* tetragonal CuRe$_2$Si in P4$_2$/ncm, tetragonal: ML-DFT-r2SCAN elastic stiffness constant C$_{13}$ 204 GPa
* orthorhombic CuHf$_2$Ir in Amm2, orthorhombic: ML-DFT-r2SCAN real part of the dielectric function at 633 nm -2.5
* orthorhombic LaO$_2$SbSe in Cmcm, orthorhombic: ML-DFT-r2SCAN electron polaron binding energy E$_p$ 79 meV
* tetragonal Cu$_2$CdSiTe$_4$(103)/hexagonal MoTe$_2$(0001) junction: ML-r²SCAN+rVV10 shortest nearest-neighbour distance across the interface 2.59 Å
* monoclinic Ga$_3$Ru$_4$Sc$_2$ in C2/m, monoclinic: ML-DFT-r2SCAN elastic stiffness constant C$_{33}$ 265 GPa
* cubic NbC(100)/monoclinic LaNbO$_4$(22$\bar{1}$) junction: ML-r²SCAN+rVV10 interface dipole (ID) 0.01 eV
* InGe14Al in Amm2: ML-DFT-r2SCAN T$_{vis}$ of a 10 nm film 23.8 %
* hexagonal As$_{12}$SSc$_{16}$Te$_3$ in P$\bar{6}$m2, hexagonal: ML-DFT-PBEsol electronic DOS g(E$_F$) 0.274 per eV per atom
* tetragonal Pt$_4$SbSn$_3$Sr$_2$ in P$\bar{4}$m2, tetragonal: ML-DFT-r2SCAN lightness in the CIE L*a*b* color space 81.7
* hexagonal FeGeTa in P$\bar{6}$2m, hexagonal, neutral point defect Vac$_{\mathrm{Fe}}$, Fe-rich conditions: ML-DFT-r2SCAN change in total magnetic moment 3.02 μB
* NaSb(PO4)2 in C2/m: ML-r²SCAN with spin–orbit coupling spin-splitting coefficient α$_{CB}$ 0.0000 eV Å
* tetragonal Ge$_3$InK$_2$P$_4$ in P$\bar{4}$m2, tetragonal: ML-DFT-r2SCAN lowest principal unscreened plasma frequency 0.59 eV
* triclinic Cu$_6$Na$_6$Np$_3$Se$_{12}$Te$_6$Y$_4$ in P$\bar{1}$, triclinic: ML-r²SCAN+rVV10 shifted to the HSE06 gap ideal solar cell efficiency for a 0.5 μm thick absorber with direct absorption only 25.7 %
* trigonal CoO$_6$SnTe in P$\bar{3}$1c, trigonal: ML-r²SCAN+U shifted to the HSE06 gap energy at which direct absorption first reaches 1 per micrometre 3.02 eV
* TiSi$_2$(010) (Fddd)/orthorhombic Si$_2$CN$_4$(100) junction: ML-r²SCAN+rVV10 shortest nearest-neighbour distance across the interface 1.84 Å
* RaBaTi2Si3O12 in P213: ML-DFT-r2SCAN specific heat capacity at constant volume c$_V$ (T = 298 K) 0.449 J/g·K